Zr2CrAs2 [P63/mmc], (10-10) surface | ML-DFT-r2SCAN | surface energy σ: 1.3 J/m^2
MgB2C2 [Pbcm], (100) facet | ML-DFT-r2SCAN | surface energy σ: 1.5 J/m^2